Estimated by a model fitted to DFT

Formula; Theory; Remark; Result
orthorhombic BaMgF4 (010)/sulvanite-type Cu3TaTe4 (100) interface; ML-predicted r2SCAN+rVV10; -; ideal work of separation (W_sep) 0.41 J/m²
hexagonal PdTe (0001)/TiO2 (100) [P42/mnm] interface; ML-predicted r2SCAN+rVV10; this method failed a lab check: work of separation; ideal work of separation (W_sep) 0.47 J/m²
Ga (010)/Sc-terminated aluminium diboride-type ScB2 (0001) interface; ML-predicted r2SCAN+rVV10; this method has passed no lab check, and failed one on pairs that react; separation work 2.89 J/m²
orthorhombic BaAg2 (011)/hexagonal Sc2O2S (0001) interface; ML-predicted r2SCAN+rVV10; this method failed a lab check: work of separation; ideal work of separation (W_sep) 0.69 J/m²